Learned estimates of DFT results for materials that may not exist (not first-principles results)

We ran ML-r2SCAN on V in dilute solid solution in bcc columbium and found that its heat of solution from its element is 0.3 eV.
We ran ML-r2SCAN on a learned potential's paths on Gd vacancy hopping in GdSn22SbO48 (space group Cm) (ion charge: 3, path: the easiest) and found that its migration barrier is 3.6 eV.
We ran ML-r2SCAN on Sc4Al5Zn2GaPd (space group P-1) and found that its formation energy is -0.6 eV/atom.
We ran ML-r2SCAN+rVV10 with HSE06 band edges on P substituting for Sn in La3CuSnSe7 (space group P63) (remark: further charges may be stable) and found that its transition level above valence band (+1/0) is 1.5 eV.
When LaCrS3 (space group Pnma) is calculated with ML-r2SCAN, the mean electron effective mass is 0.6 m_e.
When the CdTe0.6875Se0.3125/AlSb0.75As0.25 heterojunction, strained to InAs (110) is calculated with ML-HSE06 + SOC (remark: this method failed a lab check), the electron barrier from the first layer into the second is 0.7 eV.
We ran ML-r2SCAN+rVV10 with HSE06 band edges on a vacant Mg site in Mg5FeHgTeS7 (space group P-1) (at the chemical potential limit most favorable to the defect) (remark: further charges may be stable) and found that its formation energy with Fermi level in mid gap is 1.1 eV.
We ran ML-r2SCAN+rVV10 with HSE06 band edges on Cu (001)/fluorite-type SrF2 (110) and found that its electron barrier is 3.8 eV.
When NiCr2Te2(101) (space group Cmme) is calculated with ML-r2SCAN+rVV10, the surface energy is 0.6 J/m2.
We ran ML-r2SCAN on TlZnGaF6 (space group C2/c) and found that its mean electron effective mass is 0.9 m_e.
When C substituting for Bi in Ca6Zn3Bi4P2 (space group Ibam) (at the chemical potential limit most favorable to the defect) is calculated with ML-r2SCAN+rVV10 with HSE06 band edges (remark: further charges may be stable), the formation energy with Fermi level in mid gap is 3.0 eV.
When BiSi6S8(10-11) (space group R-3) is calculated with ML-r2SCAN, the work function is 4.9 eV.
When the (001) surface of Y2OS2 (space group P21/c) (from the bulk band edges) is calculated with ML-HSE06, the ionization energy is 6.7 eV.
We ran ML-r2SCAN with HSE06 band edges on the MoP/6H-SiC (0001) metal-semiconductor junction (remark: this method failed a lab check) and found that its electron barrier is 0.6 eV.
We ran ML-r2SCAN on Mg in dilute solid solution in yttrium (space group P63/mmc) and found that its heat of solution from its element is 0.0 eV.
When the AuIn2 (111)/1L WSe2 contact is calculated with ML-r2SCAN+rVV10, the unrelaxed work of separation is 0.4 J/m².
When the N_S + S_N antisite pair in Tb4N2S3 (space group C2/m) (charge: 0) is calculated with ML-r2SCAN, the energy to exchange two nearby atoms is 1.9 eV.
When PdRhAsO6 (space group P-31c) is calculated with ML-HSE06, the estimated band gap is 0.6 eV.
We ran ML-r2SCAN on crystalline HfAlC2 in contact with a-Al2O3 (remark: a learned potential made the glass) and found that its unrelaxed work of separation is 2.9 J/m².
When BaAgGa(210) (space group P213) is calculated with ML-PBEsol, the work function is 3.0 eV.
We ran ML-r2SCAN+rVV10 on amorphous (SrO)0.918(ZrO2)0.061(Ta2O5)0.02 (remark: a learned potential made the glass) and found that its Young's modulus is 55 GPa.
We ran ML-r2SCAN+rVV10 on amorphous In2O3–Ga2O3 (78 mol% In2O3, 22 mol% Ga2O3) (remark: a learned potential made the glass) and found that its density is 6.6 g/cm³.
We ran ML-HSE06 + SOC on the Ga0.375In0.625As/AlSb0.375As0.625 heterojunction, strained to InP (001) (remark: this method failed a lab check) and found that its hole barrier from the first layer into the second is 0.1 eV.
When B22P4S3(21-31) (space group R-3m) is calculated with ML-r2SCAN, the surface energy is 2.1 J/m2.